Estimates for ideal, clean interfaces

Task: estimate the ML-r2SCAN+rVV10 result for Ce(111) on TaB(111) (CrB structure) (remark: this method has passed no lab check, and failed one on pairs that react).
Answer: work of interfacial separation per unit area 3.6 J/m²

Task: estimate the ML-r2SCAN+rVV10 result for TmIn3(110)/Ca3SiO(100) (remark: this method failed a lab check: work of separation).
Answer: interface separation energy 1.59 J/m²

Task: estimate the ML-r2SCAN+rVV10 result for Cr3Si(100)/Fe(100).
Answer: interface separation energy 4.47 J/m²

Q: What does ML-r2SCAN+rVV10 give for TiSe(10-10)/RuAl(110)?
A: The interface separation energy is 2.53 J/m².

Q: What does ML-r2SCAN+rVV10 give for TaAs(103)/HfRu(111)?
A: The interface separation energy is 3.39 J/m².

Q: What does ML-r2SCAN+rVV10 give for ScSb(100)/Ca2Si(011) (remark: this method failed a lab check: work of separation)?
A: The interface separation energy is 0.93 J/m².

Q: What does ML-r2SCAN+rVV10 give for Y3Ge5(001)/CrB(010)?
A: The interface separation energy is 4.47 J/m².

Q: What does ML-r2SCAN+rVV10 give for ZrTe5(010)/Nd2O3(0001) (remark: this method failed a lab check: work of separation)?
A: The interface separation energy is 0.33 J/m².